ML-r2SCAN+rVV10 gives orthorhombic CdBe2O3 [Imm2, #44] a predicted band gap of 2.48 eV. ML-r2SCAN predicts that monoclinic MgGaAg3Sn3 [Cm, #8] has a predicted band gap of 0.00 eV.